Learned estimates of DFT results for real and hypothetical materials:

Q: What does ML-RPBE give for the (100) surface of OCu2 (space group P4/mmm, #123)?
A: The adsorption energy of atomic hydrogen at the GGA-RPBE level is 0.09 eV.

Task: estimate the ML-r2SCAN+rVV10 result for perovskite BiRhO3.
Answer: formation energy -1.13 eV/atom

Q: What does ML-r2SCAN with HSE06's shift give for amorphous silicon boron strontium oxide (Si0.89B0.06Sr0.05O1.92) (remark: a learned potential made the glass; this method failed a lab check)?
A: The predicted band gap energy by the Tauc method is 7.42 eV.

Q: What does ML-r2SCAN+rVV10 give for Rb5TaS4Cl2 (space group Amm2, #38)?
A: The formation energy is -1.68 eV/atom.